{"compound": "Ti3Ni2", "space_group": "I4/mmm", "system": "(107) surface", "method": "ML-r2SCAN", "surface energy [J/m^2]": 2.08}
{"compound": "BaSi₆/β-Ga₂O₃(100) metal-semiconductor junction", "method": "ML-r2SCAN with HSE06 band edges", "remark": "this method failed a lab check", "Schottky barrier Φ_n [eV]": -0.04}
{"compound": "RbSc₃B₄O₁₁", "space_group": "#15", "method": "ML-r2SCANh", "remark": "without LO-TO splitting", "top zone-centre optical mode [cm⁻¹]": 1445}
{"compound": "Hg₀.₃₇₅Zn₀.₆₂₅S₀.₆₂₅Se₀.₃₇₅/InP interface, pseudomorphic on ZnSe₀.₃₁₂₅Te₀.₆₈₇₅(110)", "method": "ML-HSE06+SOC", "remark": "this method failed a lab check", "conduction band step from Hg₀.₃₇₅Zn₀.₆₂₅S₀.₆₂₅Se₀.₃₇₅ to InP [eV]": 0.43}
{"compound": "CaTm₂O₄", "space_group": "#227", "system": "(311) surface plane", "method": "ML-r2SCAN", "adsorption energy E_ads of H at the r2SCAN level [eV]": -0.49}
{"compound": "C₃₈H₂₈N₂O₈", "space_group": "#2", "method": "ML-r2SCAN+rVV10", "heat of formation [eV per atom]": -0.18}
{"compound": "Sc₂S₃", "space_group": "#62", "system": "P-on-S substitution, in the growth that favours it most", "method": "ML-r2SCAN+rVV10 with HSE06 band edges", "remark": "further charges may be stable", "formation energy ΔE_f with the Fermi level at the center of the bandgap [eV]": 1.19}
{"compound": "Th3ZrTiN5", "space_group": "Cm", "system": "neutral N vacancy, N-rich", "method": "ML-r2SCAN", "formation energy [eV]": 3.82}
{"compound": "Ag2Cu2(P2O7)F2", "space_group": "C2/c", "method": "ML-r2SCAN", "m_h* [mₑ]": 7.9}
{"compound": "KNb₀.₂₅Sb₀.₇₅O₃/SrHf₀.₇₅Ti₀.₂₅O₃ interface, pseudomorphic on LaScO₃(001)", "method": "an ML model of a dielectric-dependent hybrid+SOC", "remark": "this method failed a lab check", "valence band step from SrHf₀.₇₅Ti₀.₂₅O₃ to KNb₀.₂₅Sb₀.₇₅O₃ [eV]": -0.11}
{"compound": "Co₃PtSi", "space_group": "#166", "system": "neutral Co vacancy, Co-rich", "method": "ML-r2SCAN", "formation energy [eV]": 0.86}
{"compound": "MgMnF₅", "space_group": "#63", "method": "ML-r2SCAN+U+rVV10", "effective mass of electrons [mₑ]": 5.5}